ML estimates for materials that may not exist.

We ran ML-r2SCAN with hybrid band edges on Ta₀.₇Ca₀.₃O₁.₂₅N₀.₅₃ deposited on AlGaAs₂ (remark: a learned potential made the glass; this method failed a lab check) and found that its CBO (Ta₀.₇Ca₀.₃O₁.₂₅N₀.₅₃ − AlGaAs₂) is 0.39 eV. When TcCl₃ in bilayer form is calculated with ML-r2SCAN+rVV10 (remark: this method failed a lab check), the interlayer separation energy is 0.226 J m-2. We ran ML-RPBE on the (010) surface of PdN2 (space group Pnnm) and found that its energy of adsorption of OOH (GGA-RPBE) is 4.20 eV. We ran ML-r2SCAN+rVV10 on amorphous 30.8Al₂O₃·19.5B₂O₃·36.1SiO₂·13.5ZrO₂ (remark: a learned potential made the glass) and found that its modulus of elasticity in tension is 83 GPa. We ran ML-r2SCAN meta-GGA on a single Ni ↔ Ge site swap in CaNi₂Ge₂ (space group I4/mmm) (charge: 0) and found that its antisite pair formation energy (nearby sites) is 1.69 eV. When La(111) on ZrO2(001) (tetragonal zirconia structure) is calculated with ML-r2SCAN+rVV10 (remark: this method failed a lab check), the work of separation (WoS) is 1.87 J m-2. When Cu₅Ge₄Ga (space group P1̄) is calculated with ML-r2SCAN meta-GGA, the bulk modulus B is 102 GPa. We ran ML-r2SCAN meta-GGA on HfZrCu (space group Fmmm) and found that its formation energy is -0.11 eV atom⁻¹.